Estimates, from a fitted model

Columns: ML-estimated Debye temperature θ_D [K]; ML-estimated formation enthalpy per atom [eV/atom]; ML-estimated heat conductivity [W/(cm K)]; ML-estimated bulk modulus [GPa]; ML-estimated volume per atom [Å³ per atom]
CsSb2, 132 -0.42 0.0078 15.9 42.7
Si2Al, 511 0.03 0.55 85 17.44
ZrAsSe, 346 -1.24 0.031 104 20.0
ZrZnAs, 351 -0.83 0.09 103 17.98
SrGeP (P4/nmm), 301 -0.80 0.11 51 25.0
ONi2Al, 395 -1.22 0.30 179 10.43
Dy2Pd2Sn, 220 -0.97 0.17 93 21.4
TbBiTe, 194 -1.18 0.13 64 29.2
Ni8Ir, 419 -0.01 0.71 208 11.37
Fe0.63Ni0.3136Pt0.0064Co0.05, 388 -0.04 0.42 138 11.92
Mg2.55Cd0.45Sb0.4975Bi1.4925Te0.01, 176 -0.34 0.013 41.3 27.7
NdPt2CO2, 277 -1.56 0.069 150 14.46
Fe2.64GeTe1.95S0.05, 220 -0.16 0.050 43.5 18.75
BRhGa, 418 -0.42 0.23 187 11.73
LaOsGa3, 273 -0.54 0.11 108 19.00
Te0.94O0.06, 151 -0.07 0.012 20.8 32.7